RbCaThAg2Te6 (I4mm), (101) surface by ML-DFT (r2SCAN) => work function 4.49 eV
VPd2/H-terminated diamond(110) interface by ML-r²SCAN with HSE06 band edges (remark: this method failed a lab check) => n-type Schottky barrier height 4.85 eV
rhombohedral Mg3Pd3In (R-3m) by ML-DFT-PBEsol => room-temperature resistivity 10.0 μΩ cm
orthorhombic BiSb3O4Br4 (Amm2) by ML-r²SCAN+rVV10 => bulk modulus K 39.5 GPa
C2H9N4O4As (Cc) by ML-r²SCAN+rVV10 => valence-band hole effective mass 12.7 m0
hexagonal MoTe2(0001)/Ca4Bi2O(001) heterointerface by ML-r²SCAN+rVV10 with HSE06 band edges => Ev(MoTe2) - Ev(Ca4Bi2O) -1.17 eV
InGaP2(100) [zincblende (110)]/YScO3(100) heterointerface by ML-r²SCAN+rVV10 with HSE06 band edges => Ev(InGaP2) - Ev(YScO3) 2.72 eV
hexagonal RbLa2InS4 (P-6m2) by ML-r²SCAN+rVV10 => valence-band hole effective mass 1.36 m0
rhombohedral ZrMo2Mn9 (R-3m) by ML-DFT (r2SCAN) => plasma frequency 1.37 eV
cubic VZnCo4Pt4 (Fm-3m) by ML-DFT (r2SCAN) => modulus of elasticity in shear 91 GPa
LaScO3/Ca0.5Pb0.5SnO3 on SrTiO3(001) by an ML model of a dielectric-dependent hybrid + spin-orbit coupling (remark: this method failed a lab check) => Ev(LaScO3) - Ev(Ca0.5Pb0.5SnO3) -0.77 eV
YPt2ZnGa (I-4m2), (114) surface by ML-RPBE => DFT-RPBE adsorption energy E_ads of H -0.21 eV
tetragonal LaYb2N3(1 0 4) (P4mm) by ML-RPBE => DFT-RPBE adsorption energy E_ads of H -0.90 eV
hexagonal Co3Pb2Sb(10-13) (P63/mmc) by ML-DFT (r2SCAN) => surface energy γ 0.69 J/m^2
monoclinic Y2RhIrW2O12 (Pc), Co substitutional on Rh by ML-r²SCAN with HSE06 band edges (remark: further charges may be stable) => E(0/-) - E_VBM 0.98 eV
Ag3Os on amorphous ZrO2 by ML-DFT (r2SCAN) (remark: a learned potential made the glass; this method failed a lab check) => effective work function 4.10 eV